Rough figures, taken from calculations and perturbed at random.

Note on ML WSe2 on a Hf(0001) electrode: unrelaxed work of adhesion with approximate r2SCAN+rVV10 is 1.68 J/m².
Applied to GaHf on amorphous HfO2 (remark: a learned potential made the glass), approximate DFT-r2SCAN gives the unrelaxed W_sep as about 2.2 J/m².
For reference, the approximate DFT-r2SCAN unrelaxed W_sep for a-Al2O3 covered by W3Pd (remark: a learned potential made the glass) is about 1.19 J/m².
Here the unrelaxed W_sep for a-ZrO2 covered by crystalline Zr3Tl (remark: a learned potential made the glass) is given by approximate DFT-r2SCAN as about 4.00 J/m².
